Estimated by a model fitted to DFT

Calculations on the (O_i + Ni_i) complex in zinc-blende GeSi (an ordered alloy) with ML-estimated HSE06 yield an E_bind (positive means attraction) for Ni_i⁰ + O_i⁰ → (Ni_i-O_i)⁰ of 0.37 eV.
With estimated HSE06, we obtain for the (Cu_i + Nb_Ga) complex in monoclinic Ga2O3 an E_bind (positive means attraction) for neutral pair from neutral constituents of 0.41 eV.
With surrogate HSE06, we obtain for Li on Hf's site next to interstitial Na in monoclinic HfO2 [P21/c] an E_bind (positive means attraction) for neutral pair from neutral constituents of 5.79 eV.
Calculations on the (Mo_Zn + Cl_Se) complex in zinc-blende SeZn with estimated HSE06 yield an E_bind (positive means attraction) for Cl_Se⁺¹ + Mo_Zn⁺² → (Cl_Se-Mo_Zn)⁺³ of -0.76 eV.
With estimated HSE06, we obtain for the (Cr_i + Hf_Ga) complex in wurtzite GaN an E_bind (positive means attraction) for Hf_Ga⁺¹ + Cr_i⁺³ → (Hf_Ga-Cr_i)⁺⁴ of -1.38 eV.
With ML-estimated HSE06, we obtain for the (Na_i + As_Si) complex in quartz (O2Si) [P3221] an E_bind (positive means attraction) for As_Si⁰ + Na_i⁺¹ → (As_Si-Na_i)⁺¹ of 0.32 eV.
With surrogate HSE06, we obtain for the (N_i + Li_i) complex in diamond-cubic Ge [Fd-3m] an E_bind (positive means attraction) for Li_i⁺¹ + N_i⁻¹ → (Li_i-N_i)⁰ of 1.05 eV.
Calculations on the (K_i + F_i) complex in zinc-blende InP with ML-HSE06 yield an E_bind (positive means attraction) for F_i⁺¹ + K_i⁺¹ → (F_i-K_i)⁺² of -0.04 eV.